MgS0.5Se0.4375Te0.0625/In0.6875Ga0.3125P on GaAs(001) | ML-HSE06 with spin–orbit coupling (remark: this method failed a lab check) | hole barrier from the first layer into the second: -1.07 eV
amorphous zinc boron oxynitride (Zn0.86B0.14O0.639N0.287) | ML-r²SCAN with HSE06's shift (remark: a learned potential made the glass; this method failed a lab check) | estimated Tauc gap: 2.29 eV
Ge0.875Sn0.125/Si0.5Ge0.5 on Ge(110) | ML-HSE06 with spin–orbit coupling (remark: this method failed a lab check) | hole barrier from the first layer into the second: 0.59 eV
ScRh4Si2 (No. 62), (001) slab | ML-r²SCAN | surface energy: 2.04 J/m²
aluminum arsenate (AlAsO4) (No. 65), (111) slab | ML-r²SCAN | ionization potential: 7.70 eV
MgS4 (No. 14), migration of the magnesium vacancy, ion charge: 2, path: the easiest | ML-HSE06 on a learned potential's paths | migration barrier: 1.49 eV
InP(001) covered by PtCoO2 | ML-r²SCAN with HSE06 band edges (remark: this method failed a lab check) | electron barrier: 0.26 eV
Rb2Na2IrO4 (No. 12), (11-1) slab | ML-r²SCAN | ionization potential: 2.16 eV